ML-r2SCAN+rVV10 shifted to the HSE06 gap gives Cs2SnI5F in I4mm a birefringence at 589 nm of 0.19.
ML-r2SCAN shifted to the HSE06 gap + SOC gives Tl$_{2}$RbI$_{3}$ in No. 71 a birefringence at 589 nm of 0.07.
ML-r2SCAN shifted to the HSE06 gap gives calcium sulphite in No. 4 a birefringence at 589 nm of 0.08.
ML-r2SCAN shifted to the HSE06 gap predicts that ZrSc$_{3}$Ag$_{3}$S$_{8}$ in No. 166 has a birefringence at 589 nm of 0.19.
ML-r2SCAN+rVV10 shifted to the HSE06 gap gives PuNaLiCl$_{6}$ in No. 163 a birefringence at 589 nm of 0.05.
ML-r2SCAN+rVV10 shifted to the HSE06 gap gives CoZnSO in No. 6 a birefringence at 589 nm of 0.23.
ML-r2SCAN+rVV10 shifted to the HSE06 gap gives CoFeSr$_{2}$O$_{2}$Te$_{2}$ in No. 156 a birefringence at 589 nm of 0.7.
ML-r2SCAN shifted to the HSE06 gap gives HGdAs$_{2}$O$_{7}$ in No. 5 a birefringence at 589 nm of 0.05.
ML-r2SCAN+rVV10 shifted to the HSE06 gap gives C14H17N3S in P-1 a birefringence at 589 nm of 0.3.
ML-r2SCAN+rVV10 shifted to the HSE06 gap predicts that AuAgI$_{2}$ in No. 12 has a birefringence at 589 nm of 0.4.
ML-r2SCAN+rVV10 shifted to the HSE06 gap predicts that Ca2ZnSbN in I-42d has a birefringence at 589 nm of 0.6.
ML-r2SCAN+rVV10 shifted to the HSE06 gap gives C$_{6}$H$_{5}$N$_{2}$O$_{6}$Rb in No. 14 a birefringence at 589 nm of 0.5.